Properties predicted by machine learning for real and hypothetical materials

With ML-r2SCAN meta-GGA, we obtain for amorphous SiO2/HfO2 with a mixed-oxide dipole layer (75% Mo, 25% Ba) (remark: a learned potential made the glass; this method failed a lab check; the HfO2 is largely crystalline) a threshold shift of -0.67 V.
With ML-r2SCAN meta-GGA, we obtain for TlAl11O17 (P63/mmc) (at 300 K) an isotopically pure lattice thermal conductivity of 7 W/(m K).
Calculations on NaBaAlS3 (R-3c, rhombohedral) with ML-r2SCAN meta-GGA (remark: without LO-TO splitting) yield a highest zone-center phonon of 503 cm⁻¹.
With ML-r2SCAN meta-GGA, we obtain for LiPt4Al3 (Im-3m) a shear modulus of 56 GPa.
Calculations on the (111) surface of W4Zn3 (Fmmm) with ML-r2SCAN meta-GGA yield an adsorption energy of NH3 by r2SCAN of -1.2 eV.
Calculations on a dilute Pt solute in La (Im-3m) with ML-r2SCAN meta-GGA yield a heat of solution from its element of -1.8 eV.
With ML-r2SCAN meta-GGA, we obtain for Be3In2O4 (P-421m) a shear modulus of 55 GPa.
Calculations on the GaMg/amorphous Al2O3 interface with ML-r2SCAN meta-GGA (remark: a learned potential made the glass) yield a unrelaxed work of separation of 1.6 J/m².